Within ML-HSE, PbPuCl6 in Pm-3n is found to have an estimated electronic band gap of 2.00 eV. Within an ML model of a dielectric-dependent hybrid + SOC, a β-Al0.5Ga1.5O3/β-InLuO3 heterostructure, strained to β-Al0.5In0.25Ga1.25O3 (001) (remark: this method failed a lab check) is found to have a valence band offset of the first layer with respect to the second layer of -0.58 eV.